Surrogate-model predictions for known or invented materials (not first-principles results)

| compound | symmetry | system | theory | remark | result |
|---|---|---|---|---|---|
| amorphous Si68La28Al4 oxynitride with 37% N | - | - | ML-r2SCAN | a learned potential made the glass | low-frequency dielectric constant 12.1 |
| ordered ZnTe0.5Se0.5 | P3m1 | (01-12) surface, from the bulk band edges | ML-HSE06 | - | ionization potential (IP) 5.52 eV |
| Mg2Si2AsP3 | C2/c | temperature: 300 | ML-r2SCAN | - | r2SCAN-BTE orientationally averaged lattice thermal conductivity at 300 K in the isotopically pure limit 13.7 W m⁻¹ K⁻¹ |
| RuWO5 | P42/mmc | (210) surface | ML-r2SCAN+U+rVV10 | - | surface energy 1.17 J/m² |
| LaAu2GaSi | I4mm | - | ML-r2SCAN | - | G 47.7 GPa |
| R-3m Sb(0001) on F-43m GaSb(110) | - | - | ML-r2SCAN+rVV10 with HSE06 band edges | this method failed a lab check | electron barrier height 0.49 eV |
| 87.7HfO2·7Al2O3·5.3ZrO2 glass | - | - | ML-r2SCAN with HSE06's shift | a learned potential made the glass; this method failed a lab check | estimated E_Tauc 5.47 eV |
| Sc8N | P42/mnm | (100) surface | an ML model of the study of adsorption in HSE06 (starting from r2SCAN+rVV10's structures) | - | oxygen adsorption energy calculated with the HSE06 hybrid functional -3.88 eV |